Estimates from a network trained on simulations for real and hypothetical materials:

Calculations on Sc₃TaN(1 3 0) (Cmcm) with ML-DFT (r2SCAN) yield a work function φ of 3.43 eV. With ML-DFT (r2SCAN), we obtain for silver containing dissolved zirconium at 650 kelvin a grain boundary segregation free energy of -0.14 eV. Calculations on CuPS₄ (C2/c) with ML-r²SCAN+rVV10 yield a bulk modulus B0 of 15.9 GPa. With ML-DFT (r2SCAN), we obtain for the Mn–W antisite pair in WCr₂MnAl₂ (P4mm) (charge: 0) a formation energy of a close antisite pair of -0.38 eV.